Machine-learning estimates, not calculations

At the estimated HSE06 level, the Ti_C substitutional defect and the Al_Si substitutional defect on neighbouring sites in 4H-SiC (space group P63mc) shows a pair binding energy (Al_Si(-1) + Ti_C(0) → Al_Si–Ti_C(-1)) of -0.1 eV.

According to surrogate HSE06, the Ca_Hf-Li_Hf complex in monoclinic HfO2 has a neutral binding energy of 1.25 eV.

According to estimated HSE06, Cd substituting for Hf as a nearest neighbour of a single Ge atom replacing Zr in HfZrO4 (space group Pc) (an ordered alloy) has a neutral complex dissociation energy of 0.59 eV.